compound; functional; remark; electron barrier [eV]
hexagonal Ti(0001) on an orthorhombic YF₃(010) substrate; ML-r²SCAN+rVV10 with HSE06 band edges; this method failed a lab check; 2.89
cubic NiAl(110) on a rhombohedral AlF₃(101̄1) substrate; ML-r²SCAN+rVV10 with HSE06 band edges; this method failed a lab check; 3.29
tetragonal TiAl₃(001) on a cubic BaZrO₃(100) substrate; ML-r²SCAN+rVV10 with HSE06 band edges; this method failed a lab check; 0.85
hexagonal YGa₂(101̄1) on a cubic ZnSe(110) substrate; ML-r²SCAN+rVV10 with HSE06 band edges; this method failed a lab check; 0.62
cubic NdCd(110) on a 4H SiC(101̄0) substrate, lattice match 3; ML-r²SCAN+rVV10 with HSE06 band edges; "this method failed a lab check; 4f levels left out"; 1.76
cubic Mo₃Ge(110) on a trigonal CaMg₂Sb₂(0001) substrate; ML-r²SCAN+rVV10 with HSE06 band edges; this method failed a lab check; 0.41
tetragonal Mo₂N(101) on a tetragonal CuPN₂(100) substrate, lattice match 2; ML-r²SCAN+rVV10 with HSE06 band edges; this method failed a lab check; 2.25
cubic Ag(111) on an orthorhombic Rb₂ZnCl₄(001) substrate; ML-r²SCAN+rVV10 with HSE06 band edges; this method failed a lab check; 2.19
P63/mmc Hf(0001) on Pnma GdGaO3(110); ML-r²SCAN+rVV10 with HSE06 band edges; "this method failed a lab check; 4f levels left out"; 1.82
I4/mmm MoSi2(101) on I-42m Ag2BaGeS4(001), fit 2; ML-r²SCAN+rVV10 with HSE06 band edges; this method failed a lab check; 0.73
P6/mmm ThNi2(10-11) on F-43m CdTe(100); ML-r²SCAN+rVV10 with HSE06 band edges; this method failed a lab check; 0.28
Cmcm ZrGe2(010) on F-43m BAs(110); ML-r²SCAN+rVV10 with HSE06 band edges; this method failed a lab check; 1.47
orthorhombic Ni₂Si(001) on a ScO(0001) [R3m] substrate; ML-r²SCAN+rVV10 with HSE06 band edges; this method failed a lab check; 1.22
Pm-3m TmAu(100) on Immm Sr2PdO3(001); ML-r²SCAN+rVV10 with HSE06 band edges; "this method failed a lab check; 4f levels left out"; 0.51
P-6m2 WN(0001) on P63/mmc WSe2(0001); ML-r²SCAN+rVV10 with HSE06 band edges; this method failed a lab check; 0.67
cubic Co₂FeSi(110) on a hexagonal GaN(112̄0) substrate; ML-r²SCAN+rVV10 with HSE06 band edges; this method failed a lab check; 1.10